Estimates for ideal, clean interfaces

Task: estimate the ML-predicted r²SCAN+rVV10 result for BaF$_2$(111) with a FeS$_2$(100) overlayer.
Answer: work of separation 0.57 J/m²

Q: What does ML-predicted r²SCAN+rVV10 give for Pm-3m LaB6(111) on Cmcm BaZnOS(110) (remark: this method failed a lab check: work of separation)?
A: The work of separation is 1.23 J/m².

Task: estimate the ML-predicted r²SCAN+rVV10 result for NdPt$_2$(100) with a K(110) overlayer.
Answer: work of separation 1.15 J/m²

Q: What does ML-predicted r²SCAN+rVV10 give for Ba$_2$NF(01$\bar{1}$2) with a Bi$_2$O$_2$S(021) overlayer?
A: The work of separation is 1.22 J/m².

Task: estimate the ML-predicted r²SCAN+rVV10 result for cubic GaN(110) with a ZrTe$_3$(10$\bar{1}$) overlayer (remark: this method failed a lab check: work of separation).
Answer: work of separation 0.73 J/m²

Task: estimate the ML-predicted r²SCAN+rVV10 result for LaP(100) with a LaOS(201) overlayer.
Answer: work of separation 1.2 J/m²

Task: estimate the ML-predicted r²SCAN+rVV10 result for ZrRu(100) with an AuSn(10$\bar{1}$1) overlayer.
Answer: work of separation 3.27 J/m²

Q: What does ML-predicted r²SCAN+rVV10 give for Sn(101) with a Co$_2$MnGa(110) overlayer?
A: The work of separation is 2.33 J/m².

Q: What does ML-predicted r²SCAN+rVV10 give for the Ir(001)/YF$_3$(111) interface (remark: this method failed a lab check: a work of adhesion's change between two substrates)?
A: The work of separation is 0.66 J/m².

Task: estimate the ML-predicted r²SCAN+rVV10 result for rhombohedral GeTe(11$\bar{2}$0) with a Cu(111) overlayer (remark: this method failed a lab check: work of separation).
Answer: work of separation 1.56 J/m²

Q: What does ML-predicted r²SCAN+rVV10 give for I4/mmm In(101) on I4/mcm TlInTe2(110) (remark: this method failed a lab check: work of separation)?
A: The work of separation is 0.69 J/m².

Q: What does ML-predicted r²SCAN+rVV10 give for Al(100) with a TiTe$_2$(0001) overlayer?
A: The work of separation is 0.58 J/m².

Task: estimate the ML-predicted r²SCAN+rVV10 result for Pm-3m LaPd3(111) on P3121 GeO2(10-10) (remark: this method failed a lab check: work of separation).
Answer: work of separation 2.75 J/m²

Q: What does ML-predicted r²SCAN+rVV10 give for hexagonal GaN(11$\bar{2}$0) with a CuBSe$_2$(101) overlayer?
A: The work of separation is 1.19 J/m².

Task: estimate the ML-predicted r²SCAN+rVV10 result for Pt$_2$Te$_3$(0001) with a Na(111) overlayer.
Answer: work of separation 0.76 J/m²

Task: estimate the ML-predicted r²SCAN+rVV10 result for Pbcn W2C(111) on Cmcm CaAg(111).
Answer: work of separation 2.53 J/m²

Task: estimate the ML-predicted r²SCAN+rVV10 result for HfW$_2$(111) with a NbB$_2$(0001) overlayer.
Answer: work of separation 7.41 J/m²

Task: estimate the ML-predicted r²SCAN+rVV10 result for Ga$_2$Se$_3$(010) with a LaFeO$_3$(100) overlayer.
Answer: work of separation 1.19 J/m²

Task: estimate the ML-predicted r²SCAN+rVV10 result for Fm-3m Au(111) on P-6m2 ZrTe(11-20).
Answer: work of separation 1.84 J/m²

Task: estimate the ML-predicted r²SCAN+rVV10 result for Ti$_3$InN(100) with a Ta(110) overlayer.
Answer: work of separation 4.01 J/m²

Task: estimate the ML-predicted r²SCAN+rVV10 result for I4/mmm Li2CN2(101) on P42/mnm MgF2(101).
Answer: work of separation 0.77 J/m²

Q: What does ML-predicted r²SCAN+rVV10 give for Cs$_2$HgO$_2$(001) with a Ti$_2$InN(0001) overlayer (remark: this method failed a lab check: work of separation)?
A: The work of separation is 0.51 J/m².

Q: What does ML-predicted r²SCAN+rVV10 give for BaB$_2$Se$_6$(001) with a Th(111) overlayer (remark: this method failed a lab check: work of separation)?
A: The work of separation is 2.6 J/m².

Q: What does ML-predicted r²SCAN+rVV10 give for Pt(111) with a NbAu$_2$(11$\bar{2}$0) overlayer?
A: The work of separation is 4.21 J/m².